Estimates, from a fitted model

# ML-estimated bandgap [eV]
BiZnClO₂ = 3.17
Ga3.96Al0.04Bi2S9 = 1.84
Rb₂NaFeI₆ = 1.76
Cu₂AsP₂Se₇ = 1.63
RbGaCdTe₃ = 1.74
Zn0.96Cd0.04Se (space group I-42m) = 2.58
Al₀.₀₃Ga₀.₉₇Sb = 0.75
InCdCuS₃ (space group F4̄3m, no. 216) = 1.87
FeSe₀.₄₉S₀.₅₁ = 0.93
CsFeW2O8 = 2.61
Na₁.₈₈K₀.₁₂SO₃ = 5.92
KNbO8RuTe = 2.00
Mn₀.₀₈Cr₀.₉₂Si₂ = 0.42
Na0.6Li0.4NbSe2 = 0.99
Tl2TeSe3 = 1.13
Ca₂MgMoO₆ = 2.75
RbS1.9Ge0.1 (space group I4/mmm) = 2.46
Y₀.₆La₂.₄Ga₅O₁₂ = 4.78
Na₀.₄Ag₁.₆BeF₄ = 4.16
Rb5BiSe3Br2 = 2.02
ScTeI = 1.51
BiCs₄P₃Se₇ = 1.51
RbCsHgO2 = 3.20
Rb₃Lu₃Mn₂Se₈ = 2.18